# Surrogate-model predictions for possibly hypothetical materials

At the ML-r2SCAN level, AuCa2F6 (space group Cmce) (at 300 K) shows a frequency below which heat is carried (50%) of 49.0 cm-1.

According to ML-r²SCAN+rVV10, SnZnCs2Se4 (space group I-42m) (at 300 K) has a frequency below which heat is carried (50%) of 33.3 cm-1.

At the ML-r2SCAN level, ZnHgMg2S4 (space group I-42m) (at 300 K) shows a frequency below which heat is carried (50%) of 45.1 cm-1.

According to ML-r²SCAN+rVV10, TlAsP2S6 (space group P21) (at 300 K) has a frequency below which heat is carried (50%) of 22.4 cm-1.

At the ML-r²SCAN+U level, SbAs2O6 (space group P1) (at 300 K) shows a frequency below which heat is carried (50%) of 42.8 cm-1.

According to ML-r2SCAN, ScLiO2 (space group R-3m) (at 300 K) has a frequency below which heat is carried (50%) of 147 cm-1.

At the ML-r²SCAN+rVV10 level, Y3LaBa2Se8 (space group C2) (at 300 K) shows a frequency below which heat is carried (50%) of 34.3 cm-1.

At the ML-r2SCAN level, GaCl3 (space group Im-3) (at 300 K) shows a frequency below which heat is carried (50%) of 35.3 cm-1.